According to ML-r²SCAN, CuZr6Zn [P4/mmm] has a reflectance (650 nm) of 65.2 %.
According to ML-r²SCAN, YIn2Au [P4/mmm] has a reflectance (650 nm) of 69.8 %.
According to ML-r²SCAN, Dy6PdSn2 [P-62m] has a reflectance (650 nm) of 45.5 %.
According to ML-r²SCAN, Sc3Mg2Fe [Cmmm] has a reflectance (650 nm) of 55.1 %.